# Neural-network predictions (not first-principles results)

Task: estimate the ML-r2SCAN+rVV10 result for the (100) surface of CaInAlSe4 (I-4).
Answer: IP 6.36 eV

Task: estimate the ML-r2SCAN with HSE06 band edges result for a substitutional N impurity at the O site (NO) in Li2Pt(IO3)6 (P3) (remark: further charges may be stable).
Answer: (−/0) acceptor level above the valence band 2.25 eV

Task: estimate the ML-DFT-r2SCAN result for Sr4CuO5(011) (Immm).
Answer: surface energy γ 0.86 J m-2

Q: What does ML-DFT-HSE06 give for LuNb3(AsO4)6 (R3)?
A: The high-frequency dielectric constant ε_∞ is 3.18.

Q: What does ML-DFT-r2SCAN give for ordered K0.5Na0.5CeSe2 (P-1)?
A: The r2SCAN-calculated ε_inf is 5.09.

Task: estimate the ML-r2SCAN+U result for Ag3NiNbO5(100) (P1).
Answer: IP 5.54 eV

Task: estimate the ML-DFT-r2SCAN result for RbNa3O4F8 (C2/c).
Answer: shear modulus 9.7 GPa

Task: estimate the ML-DFT-r2SCAN result for Ag3CsS2 (I41/a).
Answer: conduction-band effective mass 0.39 mₑ

Q: What does ML-DFT-r2SCAN give for the (100) surface of Na2HgGeS4 (I-4)?
A: The surface energy γ is 0.34 J m-2.

Q: What does ML-r2SCAN+rVV10 with HSE06 band edges give for a NbRu(101) (P4/mmm)/SrTe(100) (Fm-3m) stack (remark: this method failed a lab check)?
A: The n-type SBH is 0.40 eV.

Q: What does ML-RPBE give for Ca3Y6Mg4Al8Ag4(110) (F-43m)?
A: The S adsorption energy (RPBE) is -3.11 eV.

Task: estimate the ML-DFT-r2SCAN result for CaAu3Si2 (Imma).
Answer: shear modulus 30.3 GPa